Machine-learning estimates, not calculations

Compound & Functional & Remark & Interfacial work of separation [J m⁻²] \\
\hline
Na$_2$O(111) covered by LaPb$_3$(100) & surrogate r2SCAN+rVV10 & this method failed a lab check: work of separation & 0.72 \\
PbZrO$_3$(001) covered by Al(110) & surrogate r2SCAN+rVV10 & this method failed a lab check: work of separation & 1.37 \\
MgF$_2$(110) covered by NdSb(100) & surrogate r2SCAN+rVV10 & this method failed a lab check: work of separation & 0.49 \\
Y$_3$GaO$_6$(110) covered by LiPd(0001) & surrogate r2SCAN+rVV10 & this method failed a lab check: work of separation & 1.3 \\
Fm-3m NdS(100) on P-6m2 MoP(0001) & surrogate r2SCAN+rVV10 & - & 2.57 \\
HgIn(01-12) covered by Pt(110) & surrogate r2SCAN+rVV10 & - & 3.36 \\
K$_2$HgO$_2$(001) covered by CaZn$_2$P$_2$(10-11) & surrogate r2SCAN+rVV10 & - & 0.55 \\
CaZn$_2$P$_2$(0001) covered by CaH$_2$(001) & surrogate r2SCAN+rVV10 & - & 0.97 \\
tetragonal BaTiO$_3$(100) covered by Ta(111) & surrogate r2SCAN+rVV10 & this method failed a lab check: work of separation & 2.99 \\
InGaSb$_2$(001) [zincblende (100)] covered by RuO$_2$(100) & surrogate r2SCAN+rVV10 & this method failed a lab check: work of separation & 1.15 \\
I-42d CuGaS2(110) on Fm-3m CaF2(110) & surrogate r2SCAN+rVV10 & - & 0.77 \\
Mo$_5$Si$_3$(100) covered by TiSe(10-10) & surrogate r2SCAN+rVV10 & - & 2.61 \\
BaTe$_3$(001) covered by K$_2$PtS$_2$(011) & surrogate r2SCAN+rVV10 & - & 0.29 \\
Li(110) on TaN(001) (rock salt structure) & surrogate r2SCAN+rVV10 & this method has passed no lab check, and failed one on pairs that react & 1.73 \\
MgSiN$_2$(100) covered by NbC(100) & surrogate r2SCAN+rVV10 & this method failed a lab check: work of separation & 1.55 \\
Ti$_5$Si$_4$(001) covered by YPt$_3$(100) & surrogate r2SCAN+rVV10 & - & 5.28 \\
Sb$_2$Te$_3$(0001) covered by Ag(111) & surrogate r2SCAN+rVV10 & this method failed a lab check: work of separation & 0.82 \\
Mg$_3$Sb$_2$(0001) covered by K$_2$S(111) & surrogate r2SCAN+rVV10 & - & 0.81 \\
HoTe(100) covered by CoSn(10-10) & surrogate r2SCAN+rVV10 & - & 1.81 \\
BaBr$_2$(100) covered by WN(10-10) & surrogate r2SCAN+rVV10 & this method failed a lab check: work of separation & 0.26 \\
NaHF$_2$(11-20) covered by HfSiO$_4$(100) & surrogate r2SCAN+rVV10 & - & 0.87 \\
Pm-3m PrCd(100) on P6/mmm CoSn(10-10) & surrogate r2SCAN+rVV10 & - & 3.06 \\
CuScS$_2$(11-20) covered by Mg(10-11) & surrogate r2SCAN+rVV10 & this method failed a lab check: work of separation & 1.06 \\
RbPrSe$_2$(10-14) covered by CoSi(110) & surrogate r2SCAN+rVV10 & this method failed a lab check: work of separation & 0.9 \\